Estimates from a network trained on simulations for materials that may not exist.

ML-r2SCAN predicts that the Ca5Sb3/diamond(110) interface has an interface energy of 4.11 J/m2.
ML-r2SCAN predicts that HfC on ZnS(001) has an interface energy of 0.12 J/m2.
ML-r2SCAN predicts that the VP4/CdTe(110) interface has an interface energy of 1.06 J/m2.
ML-r2SCAN predicts that the Re3B/c-BN(001) interface has an interface energy of 4.73 J/m2.
ML-r2SCAN gives TiFe2Ga on 3C-SiC(110) an interface energy of 2.05 J/m2.
ML-r2SCAN gives ScPd3 on AlN(10-10) an interface energy of 1.69 J/m2.
ML-r2SCAN gives the Hf5Ge3/AlAs(001) interface an interface energy of 0.64 J/m2.
ML-r2SCAN gives Sc on CdSe(10-10) an interface energy of -2.31 J/m2.